Sr3Si4In [P4/mmm] by ML-r2SCAN -> plasmonic figure of merit −ε′/ε″ at 633 nm 0.04
BiCu10Ir10Sc13 [I-42m] by ML-r2SCAN -> plasmonic figure of merit −ε′/ε″ at 633 nm 0.09
Tb2GeP [Amm2] by ML-r2SCAN -> plasmonic figure of merit −ε′/ε″ at 633 nm 0.01
Zr6Ru5Ir [Immm] by ML-r2SCAN -> plasmonic figure of merit −ε′/ε″ at 633 nm 0.01
La8Rh2Sn [C2/m] by ML-r2SCAN -> plasmonic figure of merit −ε′/ε″ at 633 nm 0.27
ScAu2Y2 [I4/mmm] by ML-r2SCAN -> plasmonic figure of merit −ε′/ε″ at 633 nm 0.37
MnS4Th6 [Cmcm] by ML-r2SCAN -> plasmonic figure of merit −ε′/ε″ at 633 nm 0.55
Hf12Mg9Sc4Zn3Pt4 [P3m1] by ML-r2SCAN -> plasmonic figure of merit −ε′/ε″ at 633 nm 0.15
Ga3LaY4Zn [P-3m1] by ML-r2SCAN -> plasmonic figure of merit −ε′/ε″ at 633 nm 0.03
MgS3Se2Y6 [C2/m] by ML-r2SCAN -> plasmonic figure of merit −ε′/ε″ at 633 nm 0.39
La2Pt3Ge [Fmmm] by ML-r2SCAN -> plasmonic figure of merit −ε′/ε″ at 633 nm 0.18
Ba2Ga5Mg2Sb5Zn2 [C2/m] by ML-r2SCAN -> plasmonic figure of merit −ε′/ε″ at 633 nm 0.01
Au3Ca2Ni4Pd [P-4m2] by ML-r2SCAN -> plasmonic figure of merit −ε′/ε″ at 633 nm 0.35
Ba3Y3Mn3IrPt4 [Imma] by ML-r2SCAN -> plasmonic figure of merit −ε′/ε″ at 633 nm 0.06
Nb2Ni4Pd4TaV [Amm2] by ML-r2SCAN -> plasmonic figure of merit −ε′/ε″ at 633 nm 0.00
Ag2AlMg10 [Fmmm] by ML-r2SCAN -> plasmonic figure of merit −ε′/ε″ at 633 nm 1.76